Properties predicted by machine learning for possibly hypothetical materials (not simulated directly).

## VLiSeS [P6₃mc, hexagonal]
ML-r²SCAN+rVV10 results
mean electron mass: 2.2 m_e

## Hf₃Ca₄O₁₀ [Pbca, orthorhombic]
ML-r2SCAN results
mean lattice thermal conductivity with one isotope of each element at 300 K by the Boltzmann equation in r2SCAN: 3.0 W/(m K)

## NbPd₃(112) on top of Ba₂ZnAs₂(010)
ML-r²SCAN+rVV10 with HSE06 band edges results
remark: this method failed a lab check
electron barrier: 0.2 eV

## Ta₁₇AuLi₁₈O₃₆ [P3m1, trigonal]
ML-r2SCAN results
energy of formation: -2.5 eV/atom

## amorphous Cu₆₀Ge₂₈Hf₁₂ alloy
ML-r2SCAN results
remark: a learned potential made the glass
density: 9.3 g/cm³

## ScPdAs [Pmmn], (010) surface
ML-r2SCAN results
surface energy: 1.3 J/m2

## Ag₂GeO₃(001)/PtS(112) interface
ML-r²SCAN+rVV10 results
remark: this method failed a lab check
work of separation: 1.5 J/m²

## In₀.₆₈₇₅Ga₀.₃₁₂₅As₀.₆₂₅P₀.₃₇₅/Mg₀.₈₇₅Cd₀.₁₂₅Se heterostructure on a (001) ZnTe substrate
ML-HSE06 + SOC results
remark: this method failed a lab check
electron barrier from the first layer into the second: 1.0 eV

## GaIn₂Li₃Te₆ [I4̄2d, tetragonal]
ML-r2SCAN results
energy of formation: -0.8 eV/atom

## YB₂C₂ [Pbam, orthorhombic], (010) face
ML-r2SCAN results
surface energy: 2.2 J/m2

## Fm-3m Ir(110) on R3m GeTe(11-20)
ML-r²SCAN+rVV10 results
remark: this method failed a lab check
work of separation: 3.5 J/m²

## ScPt(110)/Sm₂O₂S(011̄1) interface
ML-r²SCAN+rVV10 results
remark: this method failed a lab check
work of separation: 1.3 J/m²